orthorhombic Ca3 Cr1 N4 (space group Pnma, orthorhombic) was studied in ML-r2SCAN meta-GGA, where its cohesive energy of the solid equals 4.8 eV atom⁻¹. trigonal Tl9 Y13 (space group P-3m1, trigonal) was studied in ML-r2SCAN meta-GGA, where its cohesive energy of the solid equals 3.7 eV atom⁻¹. tetragonal Mg4 Rh1 Si1 (space group P4/mmm, tetragonal) was studied in ML-r2SCAN meta-GGA, where its cohesive energy of the solid equals 3.1 eV atom⁻¹. Within ML-r²SCAN+rVV10, monoclinic Ge2 O6 Si1 (space group C2/m, monoclinic) is found to have a cohesive energy of the solid of 5.5 eV atom⁻¹. rhombohedral Ga4 Mg1 Sc2 Y1 (space group R-3m, rhombohedral) was studied in ML-r2SCAN meta-GGA, where its cohesive energy of the solid equals 3.7 eV atom⁻¹. hexagonal Er1 Ga2 Pt5 (space group P63/mmc, hexagonal) was studied in ML-r2SCAN meta-GGA, where its cohesive energy of the solid equals 5.7 eV atom⁻¹. orthorhombic Cu1 In1 Rh1 (space group Imma, orthorhombic) was studied in ML-r2SCAN meta-GGA, where its cohesive energy of the solid equals 4.1 eV atom⁻¹. trigonal Au2 Ca2 Y5 (space group P-3m1, trigonal) was studied in ML-r2SCAN meta-GGA, where its cohesive energy of the solid equals 3.9 eV atom⁻¹. Within ML-r2SCAN meta-GGA, monoclinic C4 Gd4 Si2 Yb1 Zn13 (space group C2, monoclinic) is found to have a cohesive energy of the solid of 3.5 eV atom⁻¹. Ca4Ti3O10 (space group Fmm2) was studied in ML-r²SCAN+rVV10, where its cohesive energy of the solid equals 6.6 eV atom⁻¹. rhombohedral Sb5 Sn1 (space group R32, rhombohedral) was studied in ML-r2SCAN meta-GGA, where its cohesive energy of the solid equals 2.7 eV atom⁻¹. Within ML-r²SCAN+rVV10, orthorhombic Ga21 Ge3 Mg8 Ni1 W7 (space group Amm2, orthorhombic) is found to have a cohesive energy of the solid of 4.0 eV atom⁻¹. Sc3Ni2Au (space group P4/mmm) was studied in ML-r2SCAN meta-GGA, where its cohesive energy of the solid equals 4.7 eV atom⁻¹. monoclinic O7 Ra1 Rb1 Sc1 Si2 (space group P21/m, monoclinic) was studied in ML-r2SCAN meta-GGA, where its cohesive energy of the solid equals 6.1 eV atom⁻¹. tetragonal Fe2 Ir1 Pt2 Ru1 Ti2 (space group P4/mmm, tetragonal) was studied in ML-r2SCAN meta-GGA, where its cohesive energy of the solid equals 6.1 eV atom⁻¹. Within ML-r2SCAN meta-GGA, CuGe4PdBr4 (space group P-3m1) is found to have a cohesive energy of the solid of 3.3 eV atom⁻¹.